# Properties predicted by machine learning

[ML-DFT (r2SCAN)] Rh in Cu at 850 K: free energy of segregation to grain boundaries = -0.13 eV
[ML-DFT (r2SCAN)] Rh in Al at 650 K: free energy of segregation to grain boundaries = -0.51 eV